Surrogate-model predictions for possibly hypothetical materials (not first-principles results):

We ran ML-r2SCAN with HSE06 band edges on a H interstitial (Hᵢ) in CaP₂O₆ (Cc) (in the growth that favours it most) (remark: further charges may be stable) and found that its formation energy for E_F in the middle of the band gap is 1.46 eV.
We ran ML-r2SCAN+rVV10 with HSE06 band edges on a Td-WTe₂ contact to ML Sb₂Te₃ (remark: this method failed a lab check) and found that its Φ_Bn is 0.29 eV.